Predictions of a model fitted to DFT for real and hypothetical materials (not simulated directly).

ML-DFT (r2SCAN) run on Al4 Ge2 Ni1 Sr2 (space group #155) finished: plasma frequency = 2.11 eV
ML-r2SCAN+rVV10 with HSE06 band edges run on SnO₂(110) [P4₂/mnm] covered by Bi₂Te₃(0001) [R-3m] finished: barrier height for holes going from Bi₂Te₃ to SnO₂ = 2.90 eV
an ML model of a dielectric-dependent hybrid+SOC run on BiScO3/BiLu0.5Al0.5O3 interface, (001) orientation, at the in-plane lattice constant of AgNbO3 (remark: this method failed a lab check) finished: barrier height for holes going from BiScO₃ to BiAl₀.₅Lu₀.₅O₃ = 0.25 eV
ML-r2SCAN+rVV10 with HSE06 band edges run on Bi₂S₃(100) [Pnma] covered by SrSnO₃(001) [Pnma] finished: barrier height for holes going from SrSnO₃ to Bi₂S₃ = -1.66 eV
ML-DFT (r2SCAN) run on fcc scandium, Mo at infinite dilution finished: E_sol relative to the pure solute element = 0.86 eV
ML-hybrid DFT (HSE06) run on As10 Cr3 Ge3 Mo3 Nb3 (space group #8) finished: predicted bandgap = 0.00 eV
an ML model of a dielectric-dependent hybrid+SOC run on β-Al₁.₂₅In₀.₂₅Ga₀.₅O₃–β-(AlₓGa₁₋ₓ)₂O₃ (x = 0.625) heterointerface, coherently strained to (010)-oriented β-AlIn₀.₂₅Ga₀.₇₅O₃ (remark: this method failed a lab check) finished: barrier height for electrons going from β-Al₁.₂₅In₀.₂₅Ga₀.₅O₃ to β-Al₁.₂₅Ga₀.₇₅O₃ = 0.58 eV
ML-r2SCAN+rVV10 run on ZnF₂(110) [P4₂/mnm]/V₂AlC(0001) [P6₃/mmc] stack (remark: this method failed a lab check) finished: work of separation per unit area = 2.24 J/m²
ML-hybrid DFT (HSE06) run on As1 Co2 F6 Na3 (space group #12) finished: ε_inf = 2.72
ML-r2SCAN with HSE06 band edges run on Ba1 Cu2 Ge1 S4 (space group #152), K_Ba center, in the growth that favours it most (remark: further charges may be stable) finished: energy of defect formation with the Fermi level at the gap centre = -0.15 eV
ML-r2SCAN and PBEsol+U run on Ag7 O12 Y1 (space group #204) finished: total (electronic + ionic) dielectric constant = 32.6
ML-DFT (r2SCAN) run on Dy1 P4 Y2 Zr1 (space group #10) finished: plasma frequency = 4.14 eV
an ML model of the study of adsorption in HSE06 (starting from r2SCAN's structures) run on zirconia(101) surface (space group #141) finished: HSE06-calculated fluorine adsorption energy ΔE_F = 1.96 eV
ML-DFT (r2SCAN) run on Bi1 Li1 O6 Ti2(100) surface (space group #107) finished: surface formation energy = 0.92 J/m²
ML-DFT (r2SCAN) run on CaAg4In8 (space group I4/mmm), (100) surface finished: work function φ = 4.06 eV
ML-r2SCAN+rVV10 run on bilayer of ZrTiSe₄ (remark: this method failed a lab check) finished: separation energy per unit area = 0.310 J/m²
ML-DFT (r2SCAN) run on H6 Ru1 Sr2 (space group #225) finished: G = 34.1 GPa
ML-r2SCAN+rVV10 run on Br6 Ta1 Te2 (space group #2) finished: CBM effective mass = 1.83 m₀
ML-DFT (r2SCAN) run on Mg1 P2 Sn1(101) surface (space group #55) finished: VBM depth below vacuum = 5.09 eV
ML-r2SCAN+rVV10 run on As(0001) [R-3m]/CuAl(11-2) [C2/m] stack (remark: this method failed a lab check) finished: work of separation per unit area = 1.15 J/m²
ML-HSE06+SOC run on InAs0.5625P0.4375/Al0.125Ga0.875Sb on InP(110) (remark: this method failed a lab check) finished: barrier height for electrons going from InAs₀.₅₆₂₅P₀.₄₃₇₅ to Al₀.₁₂₅Ga₀.₈₇₅Sb = 0.62 eV
ML-r2SCAN+rVV10 run on NaCr₄Cd(CO)₂₀(C₂HNF₂)₃(CN)F₂ (space group #1) finished: G = 5.2 GPa
ML-r2SCAN+rVV10 run on Br4 Pd1 (space group #15) finished: formation energy per atom = -0.23 eV/atom
ML-r2SCAN+rVV10 run on TiSi(001) [Pnma]/LaCd(111) [Pm-3m] stack (remark: this method failed a lab check) finished: work of separation per unit area = 2.33 J/m²
ML-r2SCAN+rVV10 run on h-BN monolayer/Pt₃Sn(111) interface finished: unrelaxed work of separation W_sep = 0.42 J/m²
ML-r2SCAN+rVV10 run on TaN(100) [Fm-3m]/CuInSe₂(110) [I-42d] stack (remark: this method failed a lab check) finished: work of separation per unit area = 1.27 J/m²
ML-r2SCAN+rVV10 run on ScRhSi2 (space group Pnma) finished: plasma frequency = 2.12 eV
ML-r2SCAN with hybrid band edges run on a-Si₀.₅Tm₀.₅O₁.₅N₀.₁₇/4H-SiC heterojunction (remark: a learned potential made the glass; this method failed a lab check; 4f levels left out) finished: conduction band offset (Si₀.₅Tm₀.₅O₁.₅N₀.₁₇ minus 4H-SiC) = 1.53 eV
ML-r2SCAN+U run on indium antimonate (space group #63) finished: average linear thermal expansion coefficient at 300 K = 4.0 ×10⁻⁶ K⁻¹
ML-DFT (r2SCAN) run on Hf7 Ir7 Nb1 Sn7 (space group #13) finished: compression modulus = 160 GPa
ML-DFT (r2SCAN) run on Ga2 Mg1 N4 Zr1(001) surface (space group #121), from the bulk band edges finished: VBM depth below vacuum = 5.02 eV
ML-DFT (r2SCAN) run on Ba1 F1 Li1 S1 (space group #129) finished: predicted bandgap = 3.55 eV